Approximate values: calculated results with some random noise added.

In the approximate HSE06 + spin-orbit coupling description of substitutional Sb on Si site 1 (3 Ti, 2 Ge and 1 Si neighbors) in plane 1 of the amorphous Ti0.62(Si,Ge)0.38/Si0.5Ge0.5 interface (sample 3), the electron injection barrier shift is -0.02 eV.
Note on La in Co at 650 K: GB segregation free energy with approximate r²SCAN is -2.55 eV.
Here the binding energy Eb (energy released on pairing) for Ti_Hf^0 + Y_Hf^1- → (Ti_Hf–Y_Hf)^1- for a complex of Hf-site Ti and Hf-site Y in monoclinic hafnium dioxide (P21/c, monoclinic) is given by approximate PBE0 as 0.59 eV.
We report the approximate r2SCAN+rVV10 with HSE06 band edges conduction band offset Ec(SrGd2O4) − Ec(InSe) for a SrGd2O4 (001)/rhombohedral InSe (0001) heterostructure (remark: 4f levels left out) as about 3.4 eV.
With approximate r²SCAN, the (1+/0) CTL above the VBM for N on S's site next to a vacancy of S in 2H-WS2 (P63/mmc) is about 0.44 eV.
System: the oxygen interstitial defect at the interface formed by Si0.75Ge0.25 on the (001) face of silicon (areal density 1.69 × 10¹⁴ cm⁻²) (remark: the alloy is an ordered stand-in; a nearly equal site gives another shift); functional: approximate HSE; relative energy of an interstitial in the bulk of Si0.75Ge0.25 (main interface site as zero): about -0.05 eV.
Q: What is the approximate r²SCAN dopant energy on the As sublattice deep inside In0.5Al0.5As, relative to the primary interface site for the C-on-As substitutional defect at the interface of In0.5Al0.5As on (001)-oriented In0.5Ga0.5As (areal density 1.44 × 10¹⁴ cm⁻²)? A: about 0.05 eV.
The value we adopt for the approximate HSE binding energy Eb (energy released on pairing) for neutral pair from neutral constituents of a complex of interstitial F and a H interstitial defect in cubic calcium difluoride is 5.81 eV.
